Estimates from a network trained on simulations for possibly hypothetical materials (not first-principles results):

ML-r²SCAN+rVV10 run on ε-GaSe(0001) with a 4H SiC(0001)B overlayer (remark: this method failed a lab check) finished: work of separation = 0.51 J/m²
ML-RPBE run on Y2CoIn6 (Cmmm), (112) surface finished: adsorption energy of CO by RPBE = -1.65 eV
ML-HSE06 + spin-orbit coupling run on In0.25Al0.5625Ga0.1875N/GaN on GaN(0001) (remark: this method failed a lab check) finished: electron barrier from the first layer into the second = 0.09 eV
ML-HSE06 run on CoTiF6 (R-3) finished: electronic permittivity = 2.45
ML-r²SCAN+rVV10 run on KSb2Cl7 (P-1) finished: hole mass = 3.8 m_e
ML-r2SCAN run on DyScHg2 (Fm-3m), neutral scandium monovacancy (V_Sc), under scandium-rich conditions finished: formation energy = 1.41 eV
ML-r2SCAN run on MgZrFe17 (Pmc21) finished: estimated band gap = 0.00 eV
ML-r2SCAN run on Nb6FeGa2 (P-62m) finished: plasma frequency = 3.38 eV
ML-r²SCAN+rVV10 run on rhombohedral PdCoO2(0001) with a fcc Au(100) overlayer (remark: this method failed a lab check) finished: work of separation = 3.73 J/m²
ML-r²SCAN+rVV10 run on monolayer ZrNCl on ZrC(100) finished: unrelaxed work of separation = 0.52 J/m²
ML-HSE06 run on Na3Ca2GdO6 (Fddd), (112) surface, from the bulk band edges finished: ionization potential = 5.06 eV
ML-r²SCAN+rVV10 run on Pd(001)/Ti-terminated TiB2(0001) (remark: this method failed a lab check) finished: work of separation = 5.81 J/m²
ML-r²SCAN with HSE06 band edges run on CaCSiO5 (C2/c), substitutional boron impurity at the carbon site (B_C), growth conditions giving the lowest defect formation energy (remark: further charges may be stable) finished: formation energy with Fermi level in mid gap = -0.16 eV
ML-HSE06 run on AgCuZnSnTe4 (I-4), substitutional chromium impurity at the tin site (Cr_Sn) (remark: further charges may be stable) finished: transition level above valence band (0/-1) = 0.19 eV
ML-r2SCAN run on solid solution of hafnium in platinum at a temperature of 750 K finished: free energy of segregation to grain boundaries = -0.03 eV
ML-r2SCAN run on La2Pt2Ag (P4/mbm), (201) surface finished: adsorption energy of F by r2SCAN = -2.57 eV